Surrogate-model predictions

ML-HSE06 predicts that the Ti-on-Al substitution with Be on the Al sublattice as its nearest neighbour in α-Al2O3 (space group R-3c) has a fixed-charge binding energy (q = +2) of -0.06 eV.
ML-predicted HSE06 predicts that Al on Si's site next to interstitial K in 4H-SiC has a binding energy in the neutral charge state of 3.63 eV.
ML-estimated HSE06 predicts that As on Al's site next to Ti on Al's site in wurtzite AlN (space group P63mc) has a binding energy of the -1 complex of 0.79 eV.
surrogate HSE06 gives a single Se atom replacing O and a single Na atom replacing Ga on neighbouring sites in β-Ga2O3 (remark: shallow levels aren't counted) a ε(+2/0) referenced to the valence band edge of 1.86 eV.
surrogate HSE06 predicts that Zn substituting for In next to a vacancy on the O site in bixbyite In2O3 (remark: shallow levels aren't counted) has a location of ε(+2/+1) above the valence band edge of 0.22 eV.
estimated HSE06 predicts that the K_i defect as a nearest neighbour of Sn on the Ge sublattice in diamond-cubic Ge has a binding energy (positive if they attract) (between neutral defects) of 0.06 eV.
ML-HSE06 predicts that Li replacing a Hf atom paired with Ta on the Hf site in monoclinic HfO2 has a binding energy of the pair in charge state 0 of 0.43 eV.
ML-estimated HSE06 gives Be on Si's site next to interstitial Ni in zinc-blende SiGe (space group F-43m) (an ordered alloy) a binding energy evaluated at mid-gap of 0.52 eV.
surrogate r2SCAN gives the Sr_B–V_B complex in charge state +2 in BAs (zinc-blende) a rate-limiting migration barrier of 3.66 eV.
ML-estimated HSE06 predicts that the O interstitial in the first coordination shell of the B_Ca substitutional defect in fluorite CaF2 has a neutral binding energy of 4.92 eV.
ML-estimated HSE06 gives the Hf_Sn-P_Sn pair in rutile SnO2 a binding energy (Fermi level at the valence band's top) of 0.28 eV.
estimated HSE06 gives one Co atom in an interstitial position immediately neighbouring Co at an interstitial site in rock-salt MgO a pair binding energy (Co_i(0) + Co_i(+1) → Co_i–Co_i(+1)) of 0.57 eV.
ML-estimated HSE06 gives As on C's site next to interstitial Cu in diamond (remark: shallow levels aren't counted) a thermodynamic +1/0 level above the valence band of 2.68 eV.
ML-HSE06 predicts that a nearest-neighbor pair of N replacing an O atom and Br at an O site in quartz-type GeO2 has a binding energy evaluated at mid-gap of 0.55 eV.
estimated HSE06 gives a complex of a Br_Te substitution and carbon substituting for tellurium in sphalerite-type CdTe (remark: shallow levels aren't counted) an energy of the +1/-1 transition above the valence band top of 0.28 eV.
ML-HSE06 predicts that a complex of beryllium replacing a molybdenum atom and beryllium in place of one molybdenum atom in 2H-MoS2 (space group P63/mmc) has a fixed-charge binding energy for Be_Mo(-1) + Be_Mo(-1) → Be_Mo–Be_Mo(-2) of 0.82 eV.
ML-HSE06 predicts that the nearest-neighbour configuration of Fe at an interstitial site and one Y atom in place of a host Al atom in rhombohedral LaAlO3 has a binding energy (Fermi level at the conduction band's bottom) of 0.28 eV.
ML-predicted HSE06 predicts that Hf on Ga's site next to S on As's site in zinc-blende GaAs has a binding energy for all-neutral constituents of 0.3 eV.
ML-predicted HSE06 predicts that the Fe_Ga-Mn_Ga complex in wurtzite GaN (space group P63mc) has a binding energy of the pair in charge state +2 of 0.06 eV.
surrogate HSE06 gives Ag on Zn's site next to P on Zn's site in wurtzite ZnO a binding energy when E_F lies at the conduction band's bottom of 0.87 eV.
ML-HSE06 predicts that the 0 state of He interstitial in ZnTe (zinc-blende) has a migration barrier of 0.65 eV.
estimated r2SCAN predicts that the +5 state of As in interstitial configuration in garnet Y3Al5O12 has a migration barrier of 1.6 eV.
estimated r2SCAN predicts that the +1 state of In_i in Cu2O (cuprite) has a long-range migration barrier of 0.44 eV.
ML-r2SCAN predicts that interstitial Pt atoms, q = +2 in zinc-blende ZnSe has a hopping barrier for long-range diffusion of 0.78 eV.
ML-estimated HSE06 predicts that Nb substituting for W and Mn substituting for W on neighbouring sites in bulk 2H-WS2 (remark: shallow levels aren't counted) has a transition level above valence band (0/-1) of 0.88 eV.
ML-estimated HSE06 gives a complex of a K interstitial and an extra, interstitial K atom in monoclinic ZrO2 (space group P21/c) a pair binding energy for a Fermi level at the conduction band's bottom of 0.35 eV.
ML-estimated HSE06 gives a complex of titanium replacing a silicon atom and a nitrogen vacancy in orthorhombic Si2N2O a neutral complex dissociation energy of 1.55 eV.
ML-r2SCAN gives Mn migration by the interstitial mechanism in HfSiO4 (space group I41/amd) (zircon-type, charge +2) a kinetic barrier to long-range diffusion of 0.41 eV.
ML-predicted HSE06 predicts that the Ag_Zn-Se_S pair in zinc-blende ZnS has a binding energy (attraction positive) for Ag_Zn(0) + Se_S(0) → Ag_Zn–Se_S(0) of 0.39 eV.
ML-estimated HSE06 predicts that a Pd_Si substitution beside a Ga_Si substitution in silicon has a complex binding energy, Ga_Si(-1) + Pd_Si(+1) → Ga_Si–Pd_Si(0) of 0.8 eV.
ML-HSE06 predicts that an Al atom occupying an Y site next to a Ni atom at an interstitial site in bixbyite Y2O3 (remark: shallow levels aren't counted) has a location of ε(+1/0) above the valence band edge of 3.21 eV.
ML-predicted r2SCAN predicts that Ge(i)(+4) in Si3N4 (β-phase) has a migration enthalpy of 0.47 eV.